formula; symmetry; functional; result
C12H6F6N2O; C2/c; ML-r²SCAN+rVV10; hole effective mass 8.4 m₀
NaTlF₄; I4₁/amd; ML-r²SCAN+rVV10; hole effective mass 4.5 m₀
C₆H₂₈As₄N₂O₂₀Zn₄; P1̄; ML-r²SCAN+rVV10; hole effective mass 13.5 m₀
Ge₂TcO₆; P2₁/c; ML-DFT-r2SCAN; hole effective mass 4.6 m₀
LiGeSiN₃; Cc; ML-DFT-r2SCAN; hole effective mass 1.80 m₀
La₃Ag₄AsS₈; R3̄m; ML-DFT-r2SCAN; hole effective mass 0.56 m₀
Nb₂O₂F₃; C2/c; ML-DFT-r2SCAN; hole effective mass 2.49 m₀
Sr₂PtHfO₆; C2/m; ML-DFT-r2SCAN; hole effective mass 2.40 m₀
TlCuF₆; P4₂nm; ML-r²SCAN+U; hole effective mass 5.4 m₀
KRbH15C17N5; P-1; ML-r²SCAN+rVV10; hole effective mass 10.6 m₀
Y₂Mn₂Te₅; Immm; ML-r²SCAN+rVV10; hole effective mass 0.49 m₀
Lu4MgAl6O16; C2/m; ML-DFT-r2SCAN; hole effective mass 4.1 m₀
CuNiTeSe3O10; P1; ML-r²SCAN+U; hole effective mass 10.2 m₀
Sn₂TiO₄; R3; ML-r²SCAN+rVV10, averaged at 300 K; ⟨mh*⟩ 0.83 m₀
Cs₂CaIBr₃; Immm; ML-r²SCAN+rVV10; hole effective mass 2.78 m₀
Li₄As₂O₇; P2₁2₁2₁; ML-DFT-r2SCAN; hole effective mass 18.2 m₀
Na3(TeO3)(OH); P21/m; ML-r²SCAN+rVV10; hole effective mass 4.7 m₀
K₄LaGd₃C₈O₂₄; P3̄m1; ML-DFT-r2SCAN; hole effective mass 4.4 m₀
C8Cs20Br2CoO6; P-1; ML-r²SCAN+rVV10; hole effective mass 9.6 m₀
NaAu₃TiS₄; P4̄3m; ML-DFT-r2SCAN; hole effective mass 0.68 m₀
K₂CoSe₂; Ibam; ML-r²SCAN+rVV10; hole effective mass 4.5 m₀
BaOs₂O₆; P3̄1m; ML-DFT-r2SCAN; hole effective mass 2.20 m₀
NpSb₂BrO₈; P1̄; ML-DFT-r2SCAN; hole effective mass 2.77 m₀
CaTl2Se2F4; I4/mmm; ML-DFT-r2SCAN; hole effective mass 0.65 m₀
Hf₂Se₅; P3m1; ML-DFT-r2SCAN; hole effective mass 0.62 m₀
C₁₀H₆AgNO₂; P1̄; ML-r²SCAN+rVV10; hole effective mass 5.4 m₀
AlGa₂Fe₆Bi₉O₂₇; Pm; ML-r²SCAN+U+rVV10; hole effective mass 2.30 m₀
Tl₂Ag₂ZrSe₄; C222; ML-r²SCAN+rVV10; hole effective mass 0.78 m₀
KZn₂(HAsO₄)(AsO₄); P1̄; ML-DFT-r2SCAN; hole effective mass 9.0 m₀
Er2Te2S; P4/n; ML-r²SCAN+rVV10; hole effective mass 0.47 m₀
InCrV2O8; P-3m1; ML-r²SCAN+U; hole effective mass 3.9 m₀
Bi2ZnTe2S2; R-3m; ML-r²SCAN+rVV10; hole effective mass 0.50 m₀